Q: What does ML-r²SCAN+rVV10 give for monolayer h-BN on Sc(10-10)?
A: The unrelaxed work of separation W_sep is 1.22 J/m².

Q: What does ML-r²SCAN+rVV10 give for the Td-MoTe2/1L PdS2 contact?
A: The unrelaxed work of separation W_sep is 0.28 J/m².

Task: estimate the ML-r²SCAN+rVV10 result for the PtTe/1L BiOCl contact.
Answer: unrelaxed work of separation W_sep 0.23 J/m²

Task: estimate the ML-r²SCAN+rVV10 result for the ZrSiSe/1L PbI2 contact.
Answer: unrelaxed work of separation W_sep 0.21 J/m²